compound & symmetry & case & theory & remark & result \\
\hline
CaNiVO$_9$P$_2$ & Pnma, No. 62 & - & ML-DFT-HSE06 & - & electronic permittivity 3.21 \\
Au$_2$NiAs$_2$ & P2/m, No. 10 & (12$\bar{2}$) facet & ML-r2SCAN+rVV10 & - & surface energy 0.83 J/m² \\
SiB$_3$(010) [Imma] covered by HfS$_2$(0001) [P$\bar{3}$m1] & - & - & ML-r2SCAN+rVV10 with HSE06 band edges & - & valence offset (film less substrate) 0.04 eV \\
amorphous Te$_{52}$Se$_{25}$La$_{12}$Al$_{11}$ & - & - & ML-r2SCAN with HSE06's shift & a learned potential made the glass; this method failed a lab check & predicted Tauc gap 0.98 eV \\
Ca4Ta6O19 & I23 & Ag on Ca's site & an ML model of the study of a defect (r2SCAN, against HSE06's band edges) & further charges may be stable & defect's formation energy in mid-gap, under the growth that favours it 1.01 eV \\
BiAgGa$_6$ & F4$_1$32, No. 210 & (111) facet & ML-DFT-r2SCAN & - & work function 4.13 eV \\
film of a-GaErO$_3$ on 4H-SiC & - & - & ML-r2SCAN with hybrid band edges & a learned potential made the glass; this method failed a lab check; 4f levels left out & electron barrier -0.29 eV \\
TiGdRbO$_4$ & P$\bar{1}$, No. 2 & - & ML-DFT-HSE06 & - & predicted band gap 5.54 eV \\
SrSi on H-terminated diamond(001) & - & - & ML-r2SCAN with HSE06 band edges & this method failed a lab check & electron barrier 2.90 eV \\
amorphous Hf0.8Ga0.2O1.63N0.18 on 4H-SiC & - & - & ML-r2SCAN with hybrid band edges & a learned potential made the glass; this method failed a lab check & electron barrier 0.58 eV \\
monolayer α-In2Se3 (octahedral In down) on Re(0001) & - & - & ML-r2SCAN+rVV10 with HSE06 band edges & this method failed a lab check & electron barrier -0.20 eV \\
GaPt$_5$Zn$_2$ & Fmmm, No. 69 & (111) facet & ML-DFT-r2SCAN & - & work function 4.86 eV \\
TcNb$_2$Ba$_4$O$_{12}$ & R3m, No. 160 & - & ML-DFT-r2SCAN & - & mean electron effective mass 5.4 electron masses \\
amorphous Si$_{0.88}$Ta$_{0.12}$O$_{1.71}$N$_{0.23}$ & - & - & ML-DFT-r2SCAN & a learned potential made the glass & predicted gap with tail states 2.95 eV \\
Xe(110) [Fm$\bar{3}$m] covered by Ca$_3$BiN(110) [Pm$\bar{3}$m] & - & - & ML-r2SCAN+rVV10 with HSE06 band edges & - & valence offset (film less substrate) 6.10 eV \\
AuRh$_4$Sr$_2$Ge$_3$ & P$\bar{4}$m2, No. 115 & - & ML-DFT-r2SCAN & - & plasma frequency 3.48 eV \\
CaSO$_4$(001) [Cmcm]/W(111) [Im$\bar{3}$m], coincidence cell 4 & - & - & ML-r2SCAN+rVV10 & this method failed a lab check & work of separation 1.02 J/m² \\
AlAs$_{0.3125}$P$_{0.6875}$/GaAs interface, strained to GaAs (110) & - & - & ML-HSE06 + spin-orbit coupling & this method failed a lab check & electron barrier from the first layer into the second 0.12 eV \\
BiAu$_2$Ba & Cmcm, No. 63 & - & ML-DFT (LDA) & - & predicted band gap 0.00 eV \\
aluminium orthophosphate & P3$_1$21, No. 152 & scandium incorporated on the oxygen sublattice (Sc$_{O}$) & ML-r2SCAN with HSE06 band edges & further charges may be stable & transition level above valence band (0/-1) 5.94 eV \\
Si$_4$Se & Cmcm, No. 63 & - & ML-r2SCANh & - & electronic permittivity 9.1 \\
CoSr$_{23}$Ba$_8$O$_{32}$ & P4/mmm, No. 123 & - & ML-PBE0 & - & predicted band gap 4.40 eV \\
Hg$_3$SrCs$_4$F$_{12}$ & Im$\bar{3}$m, No. 229 & (310) facet & ML-DFT-r2SCAN & - & surface energy 0.35 J/m² \\
PdSnAgV$_7$NbS$_{18}$ & Pmm2, No. 25 & - & ML-DFT-r2SCAN & - & formation energy -0.95 eV per atom \\